FrCuZrS3 in Cmcm was studied in ML-r2SCAN, where its static dielectric constant equals 41.9.
FeZr2SbO8 in Cmmm was studied in ML-r2SCAN+U, with PBEsol+U's ε∞, where its static dielectric constant equals 29.0.
Within ML-r2SCAN, Ba2SrCl3F3 in R-3c is found to have a static dielectric constant of 9.0.
Within ML-PBEsol+U, ScCrCo7B7O24 in P21/c is found to have a static dielectric constant of 10.8.
In32O47Se in C2 was studied in ML-r2SCANh, where its static dielectric constant equals 12.4.
Within ML-HSE06, Zr3TiMn4P3N3O15 in P-1 is found to have a static dielectric constant of 13.9.
Within ML-r2SCAN+U and HSE06, ZrTaSiBO8 in I-4m2 is found to have a static dielectric constant of 14.5.
SFWO in P-1 was studied in ML-r2SCAN+U and HSE06, where its static dielectric constant equals 23.5.
Ba2ZnO2F2 in C2/m was studied in ML-HSEsol, where its static dielectric constant equals 13.6.
BaCaSiO4 in Pnma was studied in ML-r2SCAN and r2SCAN+rVV10, where its static dielectric constant equals 11.4.
ThTiH2SeO8 in P21/c was studied in ML-r2SCAN, where its static dielectric constant equals 14.0.
Cs4MgO3 in Cc was studied in ML-r2SCAN+U and HSE06, where its static dielectric constant equals 11.5.